Machine-learning estimates, not calculations

- I-42m Cu2HgGeS4(001) on Fm-3m CaF2(110): ML-predicted r2SCAN+rVV10 separation work 0.43 J/m²
- hexagonal Hf (0001) on a rhombohedral La$_{4}$Ti$_{3}$O$_{12}$ (01$\bar{1}$2) substrate: ML-predicted r2SCAN+rVV10 (remark: this method failed a lab check: work of separation) separation work 2.22 J/m²